Estimates, from a fitted model

# ML-estimated bandgap [eV]; ML-estimated Debye temperature Θ_D [K]; ML-estimated dielectric constant
Sr3Sb0.053Bi1.007N0.97O0.05 is 0.9, 260, 26
Nd0.01Ga0.99As (F-43m, cubic) is 1.4, 340, 13
Ag1 Ba1 S3 Yb1 (Cmcm, orthorhombic) is 2.1, 230, 15
K3Sb2I9 is 2.0, 120, 15
Hg0.95In0.05Cl2 is 4.1, 120, 11
VSi0.8P3.2 is 0.27, 580, 22
Y3TaIn2Ga2O13 is 4.3, 460, 19
TiRh0.7Co0.3Sb is 1.2, 350, 27